HfW2 on InAlAs2(001) by ML-r2SCAN with HSE06 band edges (remark: this method failed a lab check) => n-type SBH 0.52 eV
YCu2 contact on GaN (0001) by ML-r2SCAN with HSE06 band edges (remark: this method failed a lab check) => n-type SBH 0.97 eV
NbN contact on ZnS (110) by ML-r2SCAN with HSE06 band edges (remark: this method failed a lab check) => n-type SBH 1.40 eV
Fe contact on 3C-SiC (100) by ML-r2SCAN with HSE06 band edges (remark: this method failed a lab check) => n-type SBH 0.42 eV
Zr3Fe contact on AlN (000-1) by ML-r2SCAN with HSE06 band edges (remark: this method failed a lab check) => n-type SBH 1.47 eV
NbGe2 contact on diamond (110) by ML-r2SCAN with HSE06 band edges (remark: this method failed a lab check) => n-type SBH 4.27 eV
VPt3 contact on ZnO (000-1) by ML-r2SCAN with HSE06 band edges (remark: this method failed a lab check) => n-type SBH 0.34 eV
YAg contact on Ga2AsSb (110) by ML-r2SCAN with HSE06 band edges (remark: this method failed a lab check) => n-type SBH 0.01 eV
PtZn on ZnO(10-10) by ML-r2SCAN with HSE06 band edges (remark: this method failed a lab check) => n-type SBH 0.14 eV
CuAl2 contact on Si (100), with segregated Mo by ML-r2SCAN with HSE06 band edges (remark: this method failed a lab check) => n-type SBH 0.49 eV
PtGe contact on AlGaSb2 (001) by ML-r2SCAN with HSE06 band edges (remark: this method failed a lab check) => n-type SBH 0.49 eV
Rh3Te2 contact on AlGaN2 (000-1) by ML-r2SCAN with HSE06 band edges (remark: this method failed a lab check) => n-type SBH 2.88 eV
TaRh3 on CdZnTe2(110) by ML-r2SCAN with HSE06 band edges (remark: this method failed a lab check) => n-type SBH 0.57 eV
YB12 on 4H-SiC(000-1) by ML-r2SCAN with HSE06 band edges (remark: this method failed a lab check) => n-type SBH 1.99 eV
TaRh3 on 4H-SiC(0001) by ML-r2SCAN with HSE06 band edges (remark: this method failed a lab check) => n-type SBH 1.72 eV
Pt3Sn contact on CdZnTe2 (001) by ML-r2SCAN with HSE06 band edges (remark: this method failed a lab check) => n-type SBH 0.71 eV
OsB2 on N-terminated diamond(111) by ML-r2SCAN with HSE06 band edges (remark: this method failed a lab check) => n-type SBH 1.29 eV
Mg2La contact on InGaP2 (110) by ML-r2SCAN with HSE06 band edges (remark: this method failed a lab check) => n-type SBH 0.71 eV
NbPtSi contact on InGaAs2 (001) by ML-r2SCAN with HSE06 band edges (remark: this method failed a lab check) => n-type SBH 0.00 eV
VN contact on CdZnTe2 (001) by ML-r2SCAN with HSE06 band edges (remark: this method failed a lab check) => n-type SBH 0.83 eV
NbCr2 on AlP(001) by ML-r2SCAN with HSE06 band edges (remark: this method failed a lab check) => n-type SBH 0.62 eV
LaSi2 on GaN(0001) by ML-r2SCAN with HSE06 band edges (remark: this method failed a lab check) => n-type SBH 0.34 eV
ScRh contact on SiGe (100) by ML-r2SCAN with HSE06 band edges (remark: this method failed a lab check) => n-type SBH 0.43 eV
HfAl3 contact on GaN (10-10) by ML-r2SCAN with HSE06 band edges (remark: this method failed a lab check) => n-type SBH 0.61 eV